# Output of a DFT surrogate for materials that may not exist

Task: estimate the ML-r2SCAN+rVV10 and r2SCAN result for BaPt2SiSeS3 [P1].
Answer: maximum longitudinal piezoelectric stress coefficient 0.3 C/m²

Task: estimate the ML-r²SCAN result for PtP4 [P31c].
Answer: predicted slope of the minimum direct gap vs. ln(V/V0) 0.7 eV